- Si3TiO2N4 in Ibca, neutral N vacancy, N-rich: ML-r2SCAN meta-GGA defect formation energy 4.33 eV
- Ca5P2Te2 in Cmce, neutral Te vacancy, Te-rich: ML-r2SCAN+rVV10 defect formation energy 4.42 eV
- Sr2Al2Ni3O10 in I4/mmm, neutral O vacancy, O-rich: ML-r2SCAN meta-GGA defect formation energy 0.62 eV
- SrLaN4 in C2, neutral nitrogen-site vacancy, N-rich conditions: ML-r2SCAN meta-GGA defect formation energy 0.73 eV
- Y3IrSn in Pnma, neutral yttrium-site vacancy, Y-rich conditions: ML-r2SCAN meta-GGA defect formation energy 2.42 eV
- K4Ba4Gd4HfSn3O24 in I-42m, neutral gadolinium-site vacancy, Gd-rich conditions: ML-r2SCAN meta-GGA defect formation energy 13.23 eV
- CuMnSn2Te5 in Cmc21, neutral tin-site vacancy, Sn-rich conditions: ML-r2SCAN+rVV10 defect formation energy 1.11 eV
- ZrPdRhSn in F-43m, neutral palladium-site vacancy, Pd-rich conditions: ML-r2SCAN meta-GGA defect formation energy 0.75 eV
- MoRu in P-3m1, neutral molybdenum-site vacancy, Mo-rich conditions: ML-r2SCAN meta-GGA defect formation energy 2.35 eV
- Ti3V2N3 in I4/mmm, neutral nitrogen-site vacancy, N-rich conditions: ML-r2SCAN meta-GGA defect formation energy 3.46 eV
- Li2LaSbTe in R-3m, neutral Te vacancy, Te-rich: ML-r2SCAN+D4 defect formation energy 4.31 eV
- Ti7TaC8 in Fm-3m, neutral carbon-site vacancy, C-rich conditions: ML-r2SCAN meta-GGA defect formation energy 0.65 eV
- CaLa2Mg3Mo6 in Pmmn, neutral lanthanum-site vacancy, La-rich conditions: ML-r2SCAN meta-GGA defect formation energy 2.72 eV
- Na3ScIn2S6 in C2/m, neutral sulfur-site vacancy, S-rich conditions: ML-r2SCAN meta-GGA defect formation energy 3.20 eV
- FeAu2Zn in Fm-3m, neutral Zn vacancy, Zn-rich: ML-r2SCAN meta-GGA defect formation energy 0.85 eV
- GaCrO3 in R3c, neutral O vacancy, O-rich: ML-r2SCAN meta-GGA defect formation energy 5.26 eV
- K2TcI4Cl2 in C2/m, neutral Cl vacancy, Cl-rich: ML-r2SCAN+rVV10 defect formation energy 2.59 eV
- Sr2PtC2 in I4/mmm, neutral C vacancy, C-rich: ML-r2SCAN meta-GGA defect formation energy 1.46 eV
- Ba2GaNi4SnGe6 in P21/m, neutral nickel-site vacancy, Ni-rich conditions: ML-r2SCAN meta-GGA defect formation energy 1.11 eV
- Na2LiZr6Sb9O36 in P312, neutral oxygen-site vacancy, O-rich conditions: ML-r2SCAN meta-GGA defect formation energy 3.10 eV
- TiGeBSbO8 in P31, neutral oxygen-site vacancy, O-rich conditions: ML-HSE06 hybrid DFT defect formation energy 2.58 eV
- Lu4CuAl3O12 in P21/c, neutral oxygen-site vacancy, O-rich conditions: ML-r2SCAN meta-GGA defect formation energy 2.17 eV
- Pd9Ir2Sb in P-3m1, neutral Ir vacancy, Ir-rich: ML-r2SCAN meta-GGA defect formation energy 0.51 eV
- Sr2BN2F in Pnma, neutral boron-site vacancy, B-rich conditions: ML-r2SCAN meta-GGA defect formation energy 4.92 eV